Values estimated by a neural network for materials that may not exist.

a-SiO2/a-HfO2 interface with Tb–Sm oxide interlayer (cation ratio 75:25) by ML-r²SCAN (remark: a learned potential made the glass; this method failed a lab check; the HfO2 is largely crystalline) → threshold voltage shift -0.436 V
amorphous SiO2/HfO2 with an oxide layer of 75% Ca and 25% Ti by ML-r²SCAN (remark: a learned potential made the glass; this method failed a lab check; the HfO2 is largely crystalline) → threshold voltage shift -0.660 V
amorphous SiO2/HfO2 with an oxide layer of 75% B and 25% Y by ML-r²SCAN (remark: a learned potential made the glass; this method failed a lab check; the HfO2 is largely crystalline) → threshold voltage shift -0.229 V
a-SiO2/a-HfO2 interface with Ta–V oxide interlayer (cation ratio 50:50) by ML-r²SCAN (remark: a learned potential made the glass; this method failed a lab check; the HfO2 is largely crystalline) → threshold voltage shift -0.288 V
a-SiO2/a-HfO2 interface with Po–Mo oxide interlayer (cation ratio 75:25) by ML-r²SCAN (remark: a learned potential made the glass; this method failed a lab check; the HfO2 is largely crystalline) → threshold voltage shift -0.862 V
a-SiO2/a-HfO2 interface with Ce–Sr oxide interlayer (cation ratio 50:50) by ML-r²SCAN (remark: a learned potential made the glass; this method failed a lab check; the HfO2 is largely crystalline) → threshold voltage shift -0.732 V
a-SiO2/a-HfO2 interface with Ag–La oxide interlayer (cation ratio 50:50) by ML-r²SCAN (remark: a learned potential made the glass; this method failed a lab check; the HfO2 is largely crystalline) → threshold voltage shift -0.872 V
a-SiO2/a-HfO2 interface with Y–Zr oxide interlayer (cation ratio 75:25) by ML-r²SCAN (remark: a learned potential made the glass; this method failed a lab check; the HfO2 is largely crystalline) → threshold voltage shift -0.307 V
a-SiO2/a-HfO2 interface with Tb–Te oxide interlayer (cation ratio 75:25) by ML-r²SCAN (remark: a learned potential made the glass; this method failed a lab check; the HfO2 is largely crystalline) → threshold voltage shift -0.435 V
a-SiO2/a-HfO2 interface with Ge–Y oxide interlayer (cation ratio 75:25) by ML-r²SCAN (remark: a learned potential made the glass; this method failed a lab check; the HfO2 is largely crystalline) → threshold voltage shift -0.118 V
amorphous SiO2/HfO2 with an oxide layer of 75% Mo and 25% Zr by ML-r²SCAN (remark: a learned potential made the glass; this method failed a lab check; the HfO2 is largely crystalline) → threshold voltage shift -0.212 V
a-SiO2/a-HfO2 interface with Ge–Sr oxide interlayer (cation ratio 75:25) by ML-r²SCAN (remark: a learned potential made the glass; this method failed a lab check; the HfO2 is largely crystalline) → threshold voltage shift -0.407 V
amorphous SiO2/HfO2 with a dipole layer of Y oxide (10.9×10¹⁴ cations/cm²) by ML-r²SCAN (remark: a learned potential made the glass; this method failed a lab check; the HfO2 is largely crystalline) → threshold voltage shift -0.389 V
a-SiO2/a-HfO2 interface with Th–Sr oxide interlayer (cation ratio 75:25) by ML-r²SCAN (remark: a learned potential made the glass; this method failed a lab check; the HfO2 is largely crystalline) → threshold voltage shift -0.614 V
a-SiO2/a-HfO2 interface with Na–P oxide interlayer (cation ratio 75:25) by ML-r²SCAN (remark: a learned potential made the glass; this method failed a lab check; the HfO2 is largely crystalline) → threshold voltage shift -1.279 V
amorphous SiO2/HfO2 with an oxide layer of 50% Al and 50% Mg by ML-r²SCAN (remark: a learned potential made the glass; this method failed a lab check; the HfO2 is largely crystalline) → threshold voltage shift -0.129 V
a-SiO2/a-HfO2 interface with La–Pa oxide interlayer (cation ratio 50:50) by ML-r²SCAN (remark: a learned potential made the glass; this method failed a lab check; the HfO2 is largely crystalline) → threshold voltage shift -0.347 V
amorphous SiO2/HfO2 with an oxide layer of 75% Be and 25% Y by ML-r²SCAN (remark: a learned potential made the glass; this method failed a lab check; the HfO2 is largely crystalline) → threshold voltage shift -0.070 V
amorphous SiO2/HfO2 with an oxide layer of 75% Ag and 25% Ti by ML-r²SCAN (remark: a learned potential made the glass; this method failed a lab check; the HfO2 is largely crystalline) → threshold voltage shift -0.859 V
a-SiO2/a-HfO2 interface with Nb–Sr oxide interlayer (cation ratio 50:50) by ML-r²SCAN (remark: a learned potential made the glass; this method failed a lab check; the HfO2 is largely crystalline) → threshold voltage shift -0.678 V
a-SiO2/a-HfO2 interface with Tb–Ce oxide interlayer (cation ratio 75:25) by ML-r²SCAN (remark: a learned potential made the glass; this method failed a lab check; the HfO2 is largely crystalline) → threshold voltage shift -0.453 V
a-SiO2/a-HfO2 interface with Eu–Sn oxide interlayer (cation ratio 50:50) by ML-r²SCAN (remark: a learned potential made the glass; this method failed a lab check; the HfO2 is largely crystalline) → threshold voltage shift -0.243 V
a-SiO2/a-HfO2 interface with Ce–Be oxide interlayer (cation ratio 50:50) by ML-r²SCAN (remark: a learned potential made the glass; this method failed a lab check; the HfO2 is largely crystalline) → threshold voltage shift -0.324 V
amorphous SiO2/HfO2 with an oxide layer of 75% Ta and 25% Sc by ML-r²SCAN (remark: a learned potential made the glass; this method failed a lab check; the HfO2 is largely crystalline) → threshold voltage shift -0.119 V
a-SiO2/a-HfO2 interface with Eu–Ti oxide interlayer (cation ratio 50:50) by ML-r²SCAN (remark: a learned potential made the glass; this method failed a lab check; the HfO2 is largely crystalline) → threshold voltage shift -0.224 V
amorphous SiO2/HfO2 with an oxide layer of 75% Be and 25% Pr by ML-r²SCAN (remark: a learned potential made the glass; this method failed a lab check; the HfO2 is largely crystalline) → threshold voltage shift -0.154 V
amorphous SiO2/HfO2 with an oxide layer of 75% Ba and 25% Ge by ML-r²SCAN (remark: a learned potential made the glass; this method failed a lab check; the HfO2 is largely crystalline) → threshold voltage shift -1.127 V
a-SiO2/a-HfO2 interface with Cs–Al oxide interlayer (cation ratio 75:25) by ML-r²SCAN (remark: a learned potential made the glass; this method failed a lab check; the HfO2 is largely crystalline) → threshold voltage shift -1.750 V
a-SiO2/a-HfO2 interface with Nb–Ta oxide interlayer (cation ratio 75:25) by ML-r²SCAN (remark: a learned potential made the glass; this method failed a lab check; the HfO2 is largely crystalline) → threshold voltage shift -0.232 V
amorphous SiO2/HfO2 with an oxide layer of 50% Sc and 50% Pr by ML-r²SCAN (remark: a learned potential made the glass; this method failed a lab check; the HfO2 is largely crystalline) → threshold voltage shift -0.397 V
a-SiO2/a-HfO2 interface with Sc–Te oxide interlayer (cation ratio 75:25) by ML-r²SCAN (remark: a learned potential made the glass; this method failed a lab check; the HfO2 is largely crystalline) → threshold voltage shift -0.282 V
a-SiO2/a-HfO2 interface with Ba–Tm oxide interlayer (cation ratio 50:50) by ML-r²SCAN (remark: a learned potential made the glass; this method failed a lab check; the HfO2 is largely crystalline) → threshold voltage shift -0.888 V